Surrogate-model predictions

ML-r2SCAN run on HfO2 [P21/c], silver migration by the interstitial mechanism, monoclinic, charge 0 finished: kinetic barrier to long-range diffusion = 2.13 eV
ML-estimated r2SCAN run on BN [F-43m], vacancy-mediated Li_B (V_B partner), q = -5, zinc-blende finished: diffusion barrier = 3.01 eV
estimated HSE06 run on cubic GaAs, S on As's site next to interstitial Ni finished: binding energy of the +1 complex = 0.09 eV
ML-estimated r2SCAN run on HfZrO4 [Pc], Ta migration by the interstitial mechanism, ordered ferroelectric, charge +2 finished: long-range migration barrier = 2.27 eV
surrogate HSE run on monoclinic ZrO₂, C in an interstitial position complexed with vanadium in an interstitial position (remark: shallow levels aren't counted) finished: (7+/6+) level relative to the valence band maximum = 1.75 eV
surrogate HSE06 run on θ-Al2O3, substitutional potassium on the aluminum sublattice next to a sodium atom occupying an aluminum site finished: stabilization energy of the pair in K_Al(-2) + Na_Al(-2) → K_Al–Na_Al(-4) = -1.25 eV
estimated HSE06 run on α-quartz SiO2, extra F atom between lattice sites with Cu at an interstitial site as its nearest neighbour finished: binding energy for E_F pinned at the valence band's top = -0.33 eV
ML-predicted HSE06 run on wurtzite AlN [P63mc], B at a site normally held by Al and a single Fe interstitial side by side finished: defect-pair binding energy for B_Al(0) + Fe_i(+2) → B_Al–Fe_i(+2) = 1.35 eV
ML-estimated r2SCAN run on GaSb, mobile interstitial Ti, q = +2, zinc-blende finished: kinetic barrier to long-range diffusion = 1.25 eV
estimated r2SCAN run on silicon, Ru_Si + V_Si complex in charge state -1 finished: migration barrier = 1.54 eV
ML-predicted r2SCAN run on TaC, As_Ta with a neighbouring V_Ta, rock-salt finished: hopping barrier for long-range diffusion = 4.51 eV
ML-HSE06 run on zinc-blende SiGe [F-43m], defect pair of Sb substituting for Si and the vanadium interstitial, an ordered alloy finished: binding energy (positive if they attract) (Sb_Si(+1) + vanadium_i(0) + e⁻ → Sb_Si–vanadium_i(0)) = 0.37 eV
ML-predicted r2SCAN run on zinc-blende InP, Mo(i) [+3] finished: energy barrier for diffusion (excluding formation) = 1.64 eV
ML-predicted HSE06 run on zincite (ZnO), nearest-neighbour configuration of one Co atom in an interstitial position and Nb at a site normally held by Zn (remark: shallow levels aren't counted) finished: +2/+1 ionization level above the VBM = 2.32 eV
estimated DFT-HSE06 run on 4H-SiC, vanadium at the silicon position adjacent to gallium at the silicon position finished: complex binding energy ((Ga_Si–vanadium_Si)^2- from Ga_Si^1- + vanadium_Si^1-, > 0 is attractive) = -0.48 eV
ML-estimated DFT-HSE06 run on monoclinic Ga2O3, gallium monovacancy neighboring the vanadium interstitial finished: association energy (Fermi level at the host's own trapped hole's level, isolated defects minus complex) = 1.69 eV
ML-estimated HSE06 run on 2H-MoS2 [P63/mmc], H at an interstitial site next to the Ag-on-Mo substitution finished: binding energy (positive if they attract) (Ag_Mo(-2) + H_i(0) → Ag_Mo–H_i(-2)) = 1.39 eV
surrogate HSE06 run on cuprite (Cu2O), copper vacancy beside tin on the copper site finished: equilibrium binding energy at the conduction band's bottom = 0.15 eV
ML-predicted HSE06 run on wurtzite GaN, interstitial Fe next to interstitial H (remark: shallow levels aren't counted) finished: +3/+2 level relative to the VBM = 0.39 eV
estimated HSE06 run on β-Si3N4, O on N's site next to Y on Si's site (remark: shallow levels aren't counted) finished: transition level above valence band (-2/-4) = 5.67 eV
ML-estimated HSE06 run on zinc-blende AlAs, complex of a fluorine interstitial and an extra, interstitial potassium atom finished: binding energy (positive if they attract) (F_i(+1) + K_i(+1) → F_i–K_i(+2)) = -0.07 eV
ML-predicted HSE06 run on zinc-blende GaP, C_i interstitial beside O substituting for P finished: complex binding energy for total charge +1 = 1.54 eV
ML-HSE06 run on In2O3 [Ia-3], P migration by the interstitial mechanism, bixbyite, charge -1 finished: hopping barrier for long-range diffusion = 1.68 eV
estimated HSE06 run on germanium, Be interstitial paired with interstitial H finished: charge-conserving binding energy for Be_i(0) + H_i(+1) → Be_i–H_i(+1) = 1.74 eV